Surrogate-model predictions for real and hypothetical materials:

When Ca2Au5Fe4 [Fmmm] is calculated with ML-DFT (r2SCAN), the resistivity–mean free path product along the best axis is 16.7 ×10⁻¹⁶ Ω m².

When Sr2Zr7Mn7Sn4Rh [P1] is calculated with ML-DFT (r2SCAN), the imaginary part of the dielectric function at 633 nm is 18.4.

When Immm LiC(011) on Fm-3m GeTe(100) is calculated with ML-r2SCAN+rVV10 with HSE06 band edges, the conduction band step from GeTe to LiC is 1.54 eV.

When Si$_{16}$H$_{15}$AgO$_{3}$ [R3] is calculated with ML-r2SCAN+rVV10 shifted to the HSE06 gap, the long-wavelength refractive-index anisotropy is 0.052.

When C$_{6}$H$_{6}$N$_{4}$O$_{2}$ [P$\bar{1}$] is calculated with ML-r2SCAN + spin-orbit coupling, the VB spin-splitting coefficient α is 0.0000 eV Å.

We ran ML-r2SCAN+rVV10 on Ta4MoS2 [P-4m2] and found that its real part of the relative permittivity at 633 nm is 2.1.

We ran ML-DFT (r2SCAN) on Co$_{10}$Si$_{3}$Ni$_{20}$Ge$_{5}$Sb$_{2}$ [Pmm2] and found that its lowest plasmon excitation energy is 18.8 eV.

When Na3K(SeO3)2 [P-3m1] is calculated with ML-r2SCAN + spin-orbit coupling, the VB spin-splitting coefficient α is 0.0000 eV Å.

We ran ML-r2SCAN+rVV10 shifted to the HSE06 gap on Rb$_{2}$TcI$_{4}$Br$_{2}$ [C2/m] and found that its direct-transition absorption coefficient α(589 nm) is 0.6 per μm.

We ran ML-DFT (r2SCAN) on ScRh$_{5}$Sb [P4/mmm] and found that its longitudinal wave velocity is 5.41 km s⁻¹.

We ran ML-r2SCAN+rVV10 with HSE06 band edges on Se vacancy in KRe3Se4Br2 [P-1] (remark: further charges may be stable) and found that its (+/0) charge transition level below the CBM is 1.69 eV.

We ran ML-DFT (r2SCAN) on NiPd$_{2}$Sn$_{4}$ [P1] and found that its bulk modulus of elasticity is 99 GPa.

We ran ML-DFT (r2SCAN) on La2Gd3Al15Co3Ir2 [P-3m1] and found that its C$_{44}$ is 69.4 GPa.

We ran ML-r2SCAN+rVV10 on SrTe2S [Cmcm] and found that its visible light transmittance of a 10 nm film is 73.0 %.

When Hf$_{3}$NiIr$_{2}$Al$_{3}$ [P$\bar{6}$2m] is calculated with ML-DFT (r2SCAN), the total density of states (TDOS) at E$_{F}$ is 0.345 per eV per atom.

When Ca$_{5}$Cu$_{4}$P$_{6}$O$_{24}$ [P2/m] is calculated with ML-hybrid DFT (HSE06), the predicted min. direct gap is 3.96 eV.